Surrogate-model predictions

According to surrogate HSE06, S in place of one O atom beside In in place of one O atom in bixbyite In2O3 (Ia-3) has a binding energy of the -1 complex of 0.9 eV.
According to ML-predicted HSE06, a nearest-neighbor pair of Mg on the B site and Cl at an As site in cubic BAs (F-43m) has a fixed-charge binding energy (q = -1) of 1.22 eV.
According to ML-HSE06, a nearest-neighbor pair of hafnium replacing a tin atom and aluminum at a tin site in litharge-type SnO has a reaction energy gain for Al_Sn(0) + Hf_Sn(0) → Al_Sn–Hf_Sn(0) of 0.04 eV.
At the ML-HSE06 level, a complex of the Si-on-Ge substitution and Pt at a site normally held by Ge at nearest-neighbour separation in germanium shows an energy lowering upon pairing, Pt_Ge(0) + Si_Ge(0) → Pt_Ge–Si_Ge(0) of 0.05 eV.